None of the values below was calculated or measured; each is a machine-learned estimate of what the named method would yield. Some random noise has been added.

For the relaxed separation energy per unit area for Ti(0001)/YF₃(001) with an amount of Zr equivalent to 0.58 ML between film and substrate (remark: this method failed a lab check: a work of adhesion's change between two substrates), the ML-r²SCAN+rVV10 value is 1.1 J m-2.
We report the ML-r²SCAN+rVV10 relaxed separation energy per unit area for Nb(110) on Mo₂C(111) with 3.1e14 atoms/cm² of B where the two meet (remark: this method has passed no lab check, and failed one on pairs that react) as about 4.6 J m-2.
Density functional theory with ML-DFT (r2SCAN) puts the impurity-modified work of separation for the Tl(0001)/TaN-ended Ta₂N(11-21) junction incorporating N impurities at 4.9e14 cm⁻² (remark: not checked against measurements) at about 0.2 J m-2.
The ML-r²SCAN+rVV10 relaxed work of separation for the Mo(110)/La₂O₃(0001) junction incorporating N impurities at 1.0e15 cm⁻² (remark: this method failed a lab check: a work of adhesion's change between two substrates) is 1.38 J m-2.
The film-substrate work of separation (including relaxation, with the impurity remaining on the surface where it is more stable) obtained with ML-DFT (r2SCAN) for the interface between In(101) and β-gallia-type Al₂O₃(100) containing C at an areal density of 13.0 nm^-2 (remark: not checked against measurements) is 0.0 J m-2.
Estimated interfacial work of separation (both surfaces relaxed, impurity retained by the one that binds it more strongly) for TiN(001) bonded to La-ended La₂SiO₅(010) with F at an areal density of 4.0 nm^-2 in between (remark: not checked against measurements) (ML-DFT (r2SCAN)): 1.3 J m-2.
Turning to the interface between Pt(001) and SrMoO₄(112) containing Cl at 2/3 monolayer coverage (remark: this method failed a lab check: a work of adhesion's change between two substrates), the ML-r²SCAN+rVV10 work of adhesion (energy per area to part the interface into relaxed surfaces, leaving the impurity where the energy is lower) amounts to 0.5 J m-2.
For Ir(111) deposited over 11.2 atoms/nm² of Mg on CaSnO₃(001) (remark: this method failed a lab check: a work of adhesion's change between two substrates), we find the ML-r²SCAN+rVV10 relaxed work of adhesion to be 3.31 J m-2.
At the ML-r²SCAN+rVV10 level, the relaxed separation work for a film of Ag(001) on tetragonal zirconia-type ZrO₂(001) with Mn at an areal density of 12.4 nm^-2 at the interface (remark: this method failed a lab check: a work of adhesion's change between two substrates) is about 2.47 J m-2.
[ML-DFT (r2SCAN)] The interfacial work of separation for Pd(001)/MoO₂(100) with 9.1e14 Mg atoms per square centimetre between film and substrate (remark: not checked against measurements) is 1.7 J m-2.
ML-r²SCAN+rVV10 | the Rh(111)/CaCO₃(10-14) boundary decorated with Cl at an areal density of 2.5 nm^-2 (remark: this method failed a lab check: a work of adhesion's change between two substrates) | relaxed work of separation (cost per unit area of detaching the film, with the impurity on the more favourable face) | 0.4 J m-2
Evaluating the relaxed separation energy per unit area for the V(110)-on-HfC(110) interface carrying 7.7 atoms/nm² of Mn (remark: not checked against measurements) with ML-DFT (r2SCAN) gives 4.8 J m-2.
